Rough figures, taken from calculations and perturbed at random

| Compound | Symmetry | System | Method | Remark | Result |
|---|---|---|---|---|---|
| α-quartz GeO2 | P3121, no. 152 | Al_Ge–Hf_Ge | approximate HSE06 | the host may rearrange around Al_Ge–Hf_Ge(+1) | charge-state transition level (+1/0) referenced to the VBM 0.94 eV |
| HfO2 | Pca21, no. 29 | F_O–H_i | approximate HSE06 | - | complex binding energy (positive if bound) for (F_O–H_i)⁰ formed from F_O⁺¹ + H_i⁻¹ 0.76 eV |
| Ge | - | S_Ge–Si_Ge | approximate HSE06 | - | charge-state transition level (+2/+1) referenced to the VBM 0.3 eV |
| 2H-Se2W | - | V_Se–V_Se | approximate HSE06 | - | charge-state transition level (0/-1) referenced to the VBM 0.99 eV |
| corundum (Al2O3) | - | Zn_Al–H_i | approximate HSE06 | - | complex binding energy (positive if bound) for (Zn_Al–H_i)⁰ formed from Zn_Al⁻¹ + H_i⁺¹ 0.63 eV |
| GaP | - | Mg_Ga–Zn_Ga | approximate HSE06 | - | complex binding energy (positive if bound) for Fermi level at the conduction band minimum -0.01 eV |
| monoclinic O2Zr | P21/c, no. 14 | Sc_Zr–Si_Zr | approximate HSE06 | - | charge-state transition level (0/-1) under the CBM 4.5 eV |
| HfZrO4 | Pc | Ta on Hf's site next to interstitial O, an ordered alloy | approximate HSE06 | - | complex binding energy (positive if bound) for Fermi level in the middle of the gap 0.56 eV |
| Si | - | Sn_Si–Ni_i | approximate HSE06 | Sn_Si–Ni_i(0) is lower with its parts further apart | charge-state transition level (+1/0) referenced to the VBM -0.29 eV |
| quartz (O2Si) | P3221, no. 154 | S_O–Zr_Si | approximate HSE06 | the host may rearrange around S_O–Zr_Si(+2) | charge-state transition level (+2/+1) referenced to the VBM 1.3 eV |
| wurtzite ZnO | P63mc | Al on Zn's site next to interstitial H | approximate HSE06 | at or just beyond a band edge in HSE06 | charge-state transition level (+2/0) referenced to the VBM 2.12 eV |
| wurtzite GaN | P63mc | B on Ga's site next to S on N's site | approximate HSE06 | - | complex binding energy (positive if bound) for Fermi level at the conduction band minimum 0.54 eV |
| ZrSiO4 | I41/amd | F on O's site next to P on Si's site | approximate HSE06 | - | complex binding energy (positive if bound) for (F_O–P_Si)⁺² formed from F_O⁺¹ + P_Si⁺¹ -1.19 eV |
| AlN | - | point defect N_i | approximate HSE06 | - | charge-state transition level (+3/+2) under the CBM 5.53 eV |
| hexagonal La2O3 | P-3m1, no. 164 | Al_La–V_La | approximate HSE06 | Al_La–v_La can rearrange into a lower defect | complex binding energy (positive if bound) for (Al_La–V_La)⁻³ formed from Al_La⁰ + V_La⁻³ 0.27 eV |
| InGaZnO4 | P2/m | Hf on In's site next to a vacancy of O, an ordered alloy | approximate HSE06 | - | complex binding energy (positive if bound) for neutral defects -0.77 eV |
| SnO2 | P42/mnm | Cl migration by the vacancy mechanism, rutile, on O's site, paired with a vacancy of O, charge +3 | approximate r²SCAN | - | E_m (3D) 1.93 eV |
| cubic O3Sc2 | Ia-3, no. 206 | V_Sc–H_i | approximate HSE06 | the host may rearrange around v_Sc–H_i(+2); the host may rearrange around v_Sc–H_i(+1) | charge-state transition level (+2/+1) referenced to the VBM 0.37 eV |
| BN | F-43m | Ni migration by the interstitial mechanism, zinc-blende, charge 0 | approximate r²SCAN | - | E_m (3D) 0.83 eV |
| β-Ga2O3 | C2/m, no. 12 | C_O–Mg_Ga | approximate HSE06 | - | complex binding energy (positive if bound) for neutral defects 0.91 eV |
| MgO | - | As_i diffusion, 1- charge state | approximate r²SCAN | - | E_m (3D) 0.85 eV |
| TeZn | - | Al_Zn–Al_Zn | approximate HSE06 | - | complex binding energy (positive if bound) for (Al_Zn–Al_Zn)⁰ formed from Al_Zn⁺¹ + Al_Zn⁺¹ + 2 e⁻ 0.52 eV |
| tetragonal O3SrTi | I4/mcm, no. 140 | La_Sr–V_Sr | approximate HSE06 | sensitive to the host's soft mode; the perfect host can distort, which the reference lacks; the host may rearrange around v_Sr(0) | complex binding energy (positive if bound) for neutral defects 2.47 eV |
| 4H-CSi | - | Al_Si–Cl_C | approximate HSE06 | - | complex binding energy (positive if bound) for neutral defects 3.2 eV |